Estimates, from a fitted model

# ML-estimated fundamental band gap [eV]; ML-estimated polycrystalline bulk modulus [gigapascals]; ML-estimated heat conductivity [W/m·K]; ML-estimated shear modulus G [GPa]; ML-estimated high-frequency dielectric constant
RbIn0.05Au0.95I3: 1.11 13.1 0.45 5.6 8.9
ReS2O12: 2.96 13.1 2.4 8.1 3.10
Cs11Rb3MnGe9Te26: 1.13 12.8 0.49 6.8 5.9
Ba2WO4.75S0.25: 3.11 72 1.4 37.3 4.06
Mg0.95Sc2Be0.05S4 (Fd-3m, #227): 2.97 80 4.2 28.3 5.5
MgCr2Te4: 0.71 54 2.2 21.9 9.9
Sn2Sb2Te4Se: 0.51 36.6 0.48 18.0 37.3
Na0.2Li1.8TeMoO6: 3.77 42.1 1.4 24.0 3.68
LiTiAg6Sb3S10: 1.49 39.8 0.27 14.2 8.7
RbGd2Li3S5: 2.97 44.3 1.2 26.9 5.00
Nb1.6Ta0.4Pt3S8: 1.09 31.9 3.8 22.0 10.5
NdNb2BiO8: 3.43 127 1.4 51 5.3
NaNbTe3: 0.45 29.0 0.73 11.9 11.9
Y8Ta7Se22: 0.38 68 1.5 32.6 11.5
LuH(SO4)2 (P2/c): 7.83 52 2.4 21.9 2.70
Gd2SeCl4: 3.92 49.1 0.9 21.0 4.37